Estimates, from a fitted model

For each compound: ML-estimated thermal conductivity κ [W/(m K)]; ML-estimated Young's modulus [GPa]; ML-estimated Debye θ [kelvin]
CuCr0.8Sn1.2S4 | 1.24 80 297
Ni<sub>3</sub>Fe<sub>2</sub>Si<sub>3</sub>O<sub>12</sub> | 6.0 220 649
Hg<sub>0.38</sub>Zn<sub>0.62</sub>Te [F-43m] | 1.23 51 178
Y<sub>3</sub>SbO<sub>7</sub> | 2.04 220 534
InSBr | 1.79 32 169
Sb<sub>1.99</sub>Ni<sub>0.01</sub>S<sub>3</sub> [Pnma] | 1.21 39 216
RbCu<sub>7</sub>S<sub>4</sub> | 0.56 56 246
Ga<sub>4</sub>Cu(SbS<sub>5</sub>)<sub>2</sub> | 1.38 54 266
AlGeTe<sub>3</sub> | 1.05 41 185
LaAlTe<sub>3</sub> | 0.75 47 189
KZnPbF<sub>7</sub> | 1.55 54 256
PPt<sub>3</sub>IBr<sub>18</sub> | 0.73 16 113
SrCaBiS<sub>3</sub>F | 1.00 67 257
As2PdV [P4/nmm] | 7.2 140 304
Tc₂ZnO₆ | 5.1 180 479
Ag<sub>2</sub>SnBi<sub>4</sub>Se<sub>8</sub> | 0.463 46 166